Ag2W2O7 (space group P-1), neutral Ag vacancy, Ag-rich; ML-r2SCAN; formation energy E_f 1.13 eV
HfNbIr (space group Imma), neutral V_Nb, under niobium-rich conditions; ML-r2SCAN; formation energy E_f 2.66 eV
Ba3CaZn3Cu6O16 (space group C2/c), neutral V_Zn, under zinc-rich conditions; ML-r2SCAN; formation energy E_f 5.39 eV
MnV2CaO7 (space group P-1), neutral v_Mn, under manganese-rich conditions; ML-r2SCAN+U; formation energy E_f 4.75 eV
Th5TaN6 (space group C2/m), neutral N vacancy, N-rich; ML-r2SCAN; formation energy E_f 3.67 eV
CaSc4Zn3Te4Se6 (space group I-42m), neutral Te vacancy, Te-rich; ML-r2SCAN+rVV10; formation energy E_f 3.02 eV
WMo3N6 (space group C2/m), neutral V_N, under nitrogen-rich conditions; ML-r2SCAN; formation energy E_f 1.89 eV
SnAs3S6 (space group Cm), neutral V_S, under sulfur-rich conditions; ML-r2SCAN+rVV10; formation energy E_f 0.41 eV
ZnRu2Ni6 (space group P2_1/m), neutral V_Ni, under nickel-rich conditions; ML-r2SCAN; formation energy E_f 1.28 eV
SrCo3Zn (space group P4/nmm), neutral V_Co, under cobalt-rich conditions; ML-r2SCAN; formation energy E_f 0.83 eV
Zr6Ru7Si16 (space group Fm-3m), neutral V_Ru, under ruthenium-rich conditions; ML-r2SCAN; formation energy E_f 1.89 eV
Er2VRu3 (space group Fddd), neutral v_Er, under erbium-rich conditions; ML-r2SCAN; formation energy E_f 3.93 eV
Sc7Ga2Te2 (space group Imm2), neutral V_Te, under tellurium-rich conditions; ML-r2SCAN; formation energy E_f 4.02 eV
VPaO5 (space group Pnna), neutral O vacancy, O-rich; ML-r2SCAN; formation energy E_f 3.54 eV
Pb2HIO6 (space group P1), neutral V_O, under oxygen-rich conditions; ML-r2SCAN; formation energy E_f 1.19 eV
Rh4SiP (space group R-3m), neutral Rh vacancy, Rh-rich; ML-r2SCAN; formation energy E_f 1.75 eV